Surrogate-model predictions

Formula	Space group	System	Functional	Remark	Result
ZnTe	-	Ti_Zn-Lu_Zn pair	surrogate HSE06	-	binding energy (neutral defects, energy cost of separating the pair) 0.52 eV
4H-SiC	-	Sn_Si-Au_C pair	ML-predicted HSE06	-	binding energy ((Au_C–Sn_Si)¹⁺ from Au_C¹⁺ + Sn_Si⁰, energy cost of separating the pair) 0.31 eV
garnet Al5Y3O12	Ia-3d	Sb_i diffusion, q = +5	ML-predicted r²SCAN	-	migration barrier 1.9 eV
A-La2O3	-	V_O-P_O pair	surrogate HSE06	shallow levels aren't counted	E(7+/5+) - E_VBM 1.84 eV